* calcium lithium oxide (CaLi2O4) (space group I41/a, #88): ML-r2SCAN+rVV10 mean lattice thermal conductivity with one isotope of each element at 300 K by the Boltzmann equation in r2SCAN 8.0 W/(m K)
* lead indium scandium oxide (PbInScO4) (space group C2/c, #15), at 300 K: ML-r2SCAN+U isotopically pure lattice thermal conductivity 3.6 W/(m K)
* dysprosium palladium antimonide (Dy3Pd3Sb4) (space group I-43d, #220), at 300 K: ML-DFT-r2SCAN isotopically pure lattice thermal conductivity 1.49 W/(m K)
* lithium magnesium aluminum antimonide (LiMg2AlSb4) (space group Pc, #7), temperature: 300: ML-DFT-r2SCAN mean lattice thermal conductivity with one isotope of each element at 300 K by the Boltzmann equation in r2SCAN 2.35 W/(m K)
* CuCdSi3As5 (space group Cc, #9): ML-DFT-r2SCAN mean lattice thermal conductivity with one isotope of each element at 300 K by the Boltzmann equation in r2SCAN 7.3 W/(m K)
* AgScP2Se6 (space group C2), at 300 K: ML-r2SCAN+rVV10 isotopically pure lattice thermal conductivity 0.72 W/(m K)
* magnesium mercury chloride (Mg2HgCl6) (space group P-31m, #162), temperature: 300: ML-r2SCAN+rVV10 mean lattice thermal conductivity with one isotope of each element at 300 K by the Boltzmann equation in r2SCAN 1.79 W/(m K)
* CdAu2(SO4)4 (space group C2/m, #12), at 300 K: ML-DFT-r2SCAN isotopically pure lattice thermal conductivity 1.63 W/(m K)
* Mg7Ga14B4C15 (space group P-1), at 300 K: ML-DFT-r2SCAN isotopically pure lattice thermal conductivity 5.5 W/(m K)
* Ba3Ca3UAs3P4 (space group P-43m, #215), at 300 K: ML-DFT-r2SCAN isotopically pure lattice thermal conductivity 2.13 W/(m K)
* Tl3In5FeNi2SnSe12 (space group P-1, #2), at 300 K: ML-DFT-r2SCAN isotopically pure lattice thermal conductivity 0.41 W/(m K)
* cerium osmium oxide (CeOsO4) (space group I41/amd, #141), at 300 K: ML-DFT-r2SCAN isotopically pure lattice thermal conductivity 11.1 W/(m K)
* hafnium molybdenum nitride (Hf3MoN6) (space group Pm, #6): ML-DFT-r2SCAN mean lattice thermal conductivity with one isotope of each element at 300 K by the Boltzmann equation in r2SCAN 7.5 W/(m K)
* K2LiAsF6 (space group Fm-3m), at 300 K: ML-DFT-r2SCAN isotopically pure lattice thermal conductivity 1.32 W/(m K)
* Cd3Se2Cl2 (space group I213, #199), at 300 K: ML-r2SCAN+rVV10 isotopically pure lattice thermal conductivity 0.81 W/(m K)
* ZnSi4P4 (space group P1, #1), temperature: 300: ML-DFT-r2SCAN mean lattice thermal conductivity with one isotope of each element at 300 K by the Boltzmann equation in r2SCAN 21.5 W/(m K)
* B5As3W2S4O3 (space group I-4, #82), temperature: 300: ML-r2SCAN+rVV10 mean lattice thermal conductivity with one isotope of each element at 300 K by the Boltzmann equation in r2SCAN 48 W/(m K)
* KP3O8 (space group P-3), at 300 K: ML-DFT-r2SCAN isotopically pure lattice thermal conductivity 2.63 W/(m K)
* Al3Ge2Sb3 (space group R3m, #160): ML-DFT-r2SCAN mean lattice thermal conductivity with one isotope of each element at 300 K by the Boltzmann equation in r2SCAN 34 W/(m K)
* La6Gd2O11 (space group Pm), temperature: 300: ML-DFT-r2SCAN mean lattice thermal conductivity with one isotope of each element at 300 K by the Boltzmann equation in r2SCAN 3.4 W/(m K)
* Nd3BO3N2 (space group P1, #1), at 300 K: ML-DFT-r2SCAN isotopically pure lattice thermal conductivity 3.4 W/(m K)
* gallium vanadium oxide (Ga3VO7) (space group R3m, #160), at 300 K: ML-DFT-r2SCAN isotopically pure lattice thermal conductivity 4.1 W/(m K)
* MgAlGaO4 (space group Cmce): ML-DFT-r2SCAN mean lattice thermal conductivity with one isotope of each element at 300 K by the Boltzmann equation in r2SCAN 26.1 W/(m K)
* lithium lanthanum bismuth telluride (Li2LaBiTe) (space group R-3m, #166): ML-DFT-r2SCAN mean lattice thermal conductivity with one isotope of each element at 300 K by the Boltzmann equation in r2SCAN 4.5 W/(m K)
* CaRu2O6 (space group P42/mnm), at 300 K: ML-DFT-r2SCAN isotopically pure lattice thermal conductivity 12.0 W/(m K)
* rubidium barium telluride (Rb2Ba3Te6) (space group P2/m, #10): ML-DFT-r2SCAN mean lattice thermal conductivity with one isotope of each element at 300 K by the Boltzmann equation in r2SCAN 0.61 W/(m K)
* sodium osmium fluoride (NaOsF6) (space group R-3, #148), at 300 K: ML-DFT-r2SCAN isotopically pure lattice thermal conductivity 1.13 W/(m K)
* Be3V2Si3Ge2Os5 (space group P1, #1), at 300 K: ML-DFT-r2SCAN isotopically pure lattice thermal conductivity 16.5 W/(m K)
* cesium lithium yttrium oxide (Cs2LiYO3) (space group Pnma, #62): ML-DFT-r2SCAN mean lattice thermal conductivity with one isotope of each element at 300 K by the Boltzmann equation in r2SCAN 1.07 W/(m K)
* Hg3Te2Se (space group C2), at 300 K: ML-DFT-r2SCAN isotopically pure lattice thermal conductivity 0.50 W/(m K)
* KSrGaO3 (space group Cmce), at 300 K: ML-r2SCAN+U isotopically pure lattice thermal conductivity 1.98 W/(m K)
* calcium mercury zinc telluride (CaHg2ZnTe4) (space group I-42m, #121): ML-DFT-r2SCAN mean lattice thermal conductivity with one isotope of each element at 300 K by the Boltzmann equation in r2SCAN 0.49 W/(m K)